A fitted model's guesses for known or invented materials (not simulated directly)

Task: estimate the ML-r²SCAN+rVV10 result for C₁₆H₈F₈Br₄S₂ in P-1.
Answer: hole density of states mass 6.9 m_e

Task: estimate the ML-r2SCAN meta-GGA result for SrAl5Cu5PdO12 in Imma.
Answer: universal anisotropy index 0.71

Q: What does ML-r2SCAN meta-GGA give for MgAgGa in P-6m2?
A: The rms Fermi velocity is 11.4 ×10⁵ m/s.

Task: estimate the ML-r²SCAN+rVV10 and r²SCAN result for ordered AlSb₀.₇₅As₀.₂₅ in I-42m.
Answer: mean longitudinal polar phonon 41.9 meV

Task: estimate the ML-r²SCAN+rVV10 result for FrNaCdSe₂ in I-4m2.
Answer: minimum lattice thermal conductivity 0.338 W/(m K)

Q: What does ML-r2SCAN meta-GGA give for Rh₄NbBi₄ in I4/m (remark: probably metallic, and in good metals electrons carry most of the heat)?
A: The minimum lattice thermal conductivity is 0.423 W/(m K).

Q: What does ML-r²SCAN with HSE06 band edges give for O on N's site in Zr3N4 in Pnma (remark: further charges may be stable)?
A: The transition level below conduction band (+1/0) is 0.00 eV.

Q: What does ML-r²SCAN+rVV10 and r²SCAN give for ordered Ge₀.₅Si₀.₅Se₂ in C2/m?
A: The electron polaron mass is 0.47 m_e.

Task: estimate the ML-r2SCAN meta-GGA result for Ag6ZnGa5 in Cmmm.
Answer: width of hyperbolic range 0.000 eV

Q: What does ML-r2SCAN meta-GGA give for Cs3Ag2YBr9 in P-3m1?
A: The net moment is 0.008 μB/atom.

Task: estimate the ML-r2SCAN meta-GGA result for ThFeSi₂ in I-43m.
Answer: cohesive energy 5.49 eV/atom

Q: What does ML-r2SCAN meta-GGA give for Ta₆Nb₂Au in C2/m?
A: The reflectance (550 nm) is 59.9 %.

Q: What does ML-r²SCAN+rVV10 give for Mg₆Zn₈SiTe₁₆ in R3m?
A: The bulk over shear modulus is 2.49.

Q: What does ML-r²SCAN with HSE06 band edges give for the PdSn₃/ZnO(10-10) contact (remark: this method failed a lab check)?
A: The hole barrier is 2.52 eV.

Q: What does ML-r2SCAN meta-GGA give for ZrVAt6 in P-31m (at 300 K)?
A: The lattice thermal conductivity (c) is 2.22 W/(m K).

Q: What does ML-r2SCAN meta-GGA give for BiPdGa in P2₁/c?
A: The permittivity at 633 nm (ε2) is 24.9.